Values estimated by a neural network for possibly hypothetical materials.

## tetragonal Na<sub>3</sub>K<sub>2</sub>B<sub>3</sub> [P-4m2, No. 115], (001) surface
ML-r2SCAN meta-GGA results
E<sub>surf</sub>: 0.12 J m-2

## monoclinic Pt<sub>4</sub>Fe<sub>3</sub>W<sub>2</sub> [C2/m, No. 12], (100) surface
ML-r2SCAN meta-GGA results
E<sub>surf</sub>: 2.41 J m-2